Surrogate-model predictions

P63/mmc Ta2GaC(0001) on Pm-3m CsPbF3(110) | estimated r²SCAN+rVV10 (remark: this method failed a lab check: work of separation) | ideal work of separation 1.44 J/m2
tetragonal Hf3Si2(110) on tetragonal molybdenum dioxide (101) | estimated r²SCAN+rVV10 | ideal work of separation 3.95 J/m2
tetragonal indium(110) on tetragonal titanium trialuminide (001) | estimated r²SCAN+rVV10 | ideal work of separation 2.22 J/m2
tetragonal TaNi2(112) on tetragonal copper indium telluride (001) | estimated r²SCAN+rVV10 (remark: this method failed a lab check: work of separation) | ideal work of separation 3.1 J/m2
rhombohedral TiNb3O6(10-11) on cubic sodium oxide (110) | estimated r²SCAN+rVV10 | ideal work of separation 2.28 J/m2
cubic germanium telluride (111) on rhombohedral iridium trifluoride (0001) | estimated r²SCAN+rVV10 | ideal work of separation 1.24 J/m2
Cmcm NiB(111) on Fm-3m Rb2O(111) | estimated r²SCAN+rVV10 (remark: this method failed a lab check: work of separation) | ideal work of separation 0.66 J/m2
hexagonal Ru2B3(10-10) on hexagonal Y5Si3(10-10) | estimated r²SCAN+rVV10 | ideal work of separation 3.85 J/m2